Estimates for ideal, clean interfaces

B13C2(01-12) [R-3m] grown on ScAl3(111) [Pm-3m] by ML-r2SCAN+rVV10 => work of separation per unit area 3.66 J/m2
FeCo(110) [Pm-3m] grown on RbDyS2(0001) [R-3m] by ML-r2SCAN+rVV10 (remark: this method failed a lab check: work of separation) => work of separation per unit area 0.39 J/m2